Estimated by a model fitted to DFT

Task: estimate the ML-r2SCAN+rVV10 result for hexagonal WC(11-20) covered by fcc Ag(110).
Answer: work of separation 2.35 J/m²

Q: What does ML-r2SCAN+rVV10 give for tetragonal AgLaOS(102) covered by hexagonal Sc5Ge3(10-10) (remark: this method failed a lab check: work of separation)?
A: The work of separation is 2.5 J/m².

Q: What does ML-r2SCAN+rVV10 give for cubic PbSe(100) covered by cubic FeSi(110)?
A: The work of separation is 1.15 J/m².

Task: estimate the ML-r2SCAN+rVV10 result for Fm-3m LaS(100) on Ibam Na3AgO2(110) (remark: this method failed a lab check: work of separation).
Answer: work of separation 1.27 J/m²

Task: estimate the ML-r2SCAN+rVV10 result for orthorhombic BaBr2(001) covered by tetragonal TaO2(100) (remark: this method failed a lab check: work of separation).
Answer: work of separation 0.59 J/m²

Q: What does ML-r2SCAN+rVV10 give for Fd-3m ZrW2(110) on F-43m ScNiBi(110) (remark: this method failed a lab check: work of separation)?
A: The work of separation is 3.24 J/m².

Task: estimate the ML-r2SCAN+rVV10 result for bcc Ta(110) covered by cubic LaPt2(111).
Answer: work of separation 3.43 J/m²

Q: What does ML-r2SCAN+rVV10 give for P63/mmc La(0001) on Pm-3m TaIr3(110)?
A: The work of separation is 4.48 J/m².

Task: estimate the ML-r2SCAN+rVV10 result for orthorhombic NiSi(001) covered by CsCl-type TbZn(111).
Answer: work of separation 3.18 J/m²

Task: estimate the ML-r2SCAN+rVV10 result for cubic Yb(110) covered by monoclinic HfTe3(001).
Answer: work of separation 1.61 J/m²

Q: What does ML-r2SCAN+rVV10 give for bcc W(111) covered by hexagonal TaB2(0001)?
A: The work of separation is 5.26 J/m².

Q: What does ML-r2SCAN+rVV10 give for Fd-3m LaPt2(110) on Pm-3m PrCd(110)?
A: The work of separation is 2.66 J/m².

Q: What does ML-r2SCAN+rVV10 give for tetragonal V8N(100) covered by cubic TiIr3(111)?
A: The work of separation is 5.89 J/m².

Q: What does ML-r2SCAN+rVV10 give for orthorhombic CaAg(001) covered by cubic YbHg(110)?
A: The work of separation is 1.54 J/m².

Q: What does ML-r2SCAN+rVV10 give for Im-3m Li(110) on I4/mmm Pt2Si(101)?
A: The work of separation is 2.69 J/m².

Q: What does ML-r2SCAN+rVV10 give for cubic Ge(100) covered by cubic ScAs(100) (remark: this method failed a lab check: work of separation)?
A: The work of separation is 1.42 J/m².